* Ba6Zn(SH)S6Cl (No. 1): ML-r2SCAN+rVV10 bulk modulus K 38.9 GPa
* ZrNH (P4/nmm), (001) surface: ML-DFT (r2SCAN) ionization potential (IP) 5.21 eV
* (010) Cr2GeO4 surface (No. 70), from the bulk band edges: ML-hybrid DFT (HSE06) ionization potential (IP) 6.53 eV
* GaN with an a-Tb0.9Al0.1O1.5 overlayer: ML-r2SCAN with hybrid band edges (remark: a learned potential made the glass; this method failed a lab check; 4f levels left out) ΔEc (Tb0.9Al0.1O1.5 relative to GaN) 1.40 eV
* film of cubic InSb(110) on rhombohedral CsICl2(01-12): ML-r2SCAN+rVV10 with HSE06 band edges barrier height for holes going from InSb to CsICl2 1.94 eV
* NiGa2MoO6 (No. 15): ML-r2SCAN+U and HSE06 εs 11.5
* SrSb2O6 (P-31m), Sn on Sb's site: ML-r2SCAN with HSE06 band edges (remark: further charges may be stable) acceptor level (0/-1) above Ev 1.78 eV
* BaxPb1−xTiO3 (x = 0.5)–LaxBi1−xLuO3 (x = 0.5) heterointerface, strained to BiScO3 (001): an ML model of a dielectric-dependent hybrid + spin-orbit coupling (remark: this method failed a lab check) barrier height for electrons going from Ba0.5Pb0.5TiO3 to La0.5Bi0.5LuO3 1.55 eV
* amorphous (HfO2)0.975(Y2O3)0.015(SiO2)0.01: ML-r2SCAN+rVV10 (remark: a learned potential made the glass) Young's modulus E 150 GPa
* Sc2NbNi9 (No. 123): ML-DFT (r2SCAN) E_f -0.34 eV atom⁻¹
* (111) CuRhAl2 surface (No. 123): an ML model of the study of adsorption in HSE06+D4 (starting from r2SCAN+rVV10's structures) HSE06-D4 adsorption energy of CO -1.38 eV
* (110) MgPd5P2 surface (No. 71): ML-DFT (r2SCAN) E_ads(F) from r2SCAN -1.23 eV
* CsLiThO3 (Cmcm): ML-DFT (r2SCAN) εs 14.5
* (001) CaSb2S4 surface (No. 5), from the bulk band edges: ML-hybrid DFT (HSE06) ionization potential (IP) 5.82 eV
* La3Zr5 (Cmmm): ML-DFT (r2SCAN) E_f 0.14 eV atom⁻¹
* ordered ZnSe0.8S0.2 (No. 44): ML-DFT (r2SCAN) rigidity modulus 31.2 GPa
* amorphous Cu53Sc34Hf9Si4 oxide: ML-r2SCAN with HSE06's shift (remark: a learned potential made the glass; this method failed a lab check) predicted Tauc gap 3.98 eV
* Ni3In (Pnma), In and Ni on each other's sites, charge: 0: ML-DFT (r2SCAN) energy cost of swapping two nearby atoms 1.06 eV
* amorphous (La2O3)0.329(SiO2)0.507(MgO)0.123(Al2O3)0.041: an ML model of a learned potential density 4.65 g/cc
* Zr3Cu gate electrode on a-Al2O3, with 2 interfacial O atoms per nm²: ML-DFT (r2SCAN) (remark: a learned potential made the glass) unrelaxed interfacial separation energy per unit area 3.21 J m-2
* cubic SnTe(100)/cubic Lu2O3(100) stack: ML-r2SCAN+rVV10 (remark: this method failed a lab check) separation work 1.12 J m-2
* Bi2Te3 (No. 166), interstitial H atom: ML-r2SCAN+rVV10 with HSE06 band edges (remark: further charges may be stable) donor level (+1/0) above Ev 0.74 eV
* tetragonal ZnF2(100) with a rhombohedral Pt2Te3(0001) overlayer, fit 3: ML-r2SCAN+rVV10 with HSE06 band edges (remark: this method failed a lab check) n-type SBH 0.84 eV
* Mo3Ge on 6H-SiC(0001): ML-DFT (r2SCAN) interfacial energy γ 2.10 J m-2
* Sr2Sn3Pb4S6O6 (No. 38): ML-DFT (r2SCAN) electronic contribution to the dielectric constant 6.62
* (310) Sc5ON4 surface (No. 87): ML-DFT (r2SCAN) surface energy 1.40 J m-2
* CsAl3FeP2S11 (No. 25): ML-r2SCAN+rVV10 E_f -0.88 eV atom⁻¹
* Fe3Al2C (No. 213): ML-DFT (r2SCAN) orientation-averaged linear expansion coefficient α(300 K) 10.1 10⁻⁶/K
* PoMg2O5 (No. 55): ML-r2SCAN+U and HSE06 electronic contribution to the dielectric constant 3.88
* ordered Mg0.5Zn0.5Se (No. 26): ML-hybrid DFT (HSE06) electronic contribution to the dielectric constant 4.99
* NaBa3RuO6 (No. 167): ML-DFT (r2SCAN) (remark: without LO-TO splitting) highest optical phonon frequency at Γ 614 cm⁻¹
* Ca3AgHClF3 (No. 44): ML-DFT (r2SCAN) effective mass (holes) 0.78 m_0